Machine-learning estimates, not calculations

crystal, functional, remark, W_sep [J/m²]
NbGa3(001) on a BaTe3(001) substrate, ML-estimated r2SCAN+rVV10, this method failed a lab check: work of separation, 1.43
Pm-3m SrTl(100) on I4/mmm In(110), ML-estimated r2SCAN+rVV10, -, 1.38
Pt2Ge3(100) on a Ti2InN(10-10) substrate, ML-estimated r2SCAN+rVV10, -, 2.17
CoGa3(111) on a MgB2(10-11) substrate, ML-estimated r2SCAN+rVV10, -, 1.95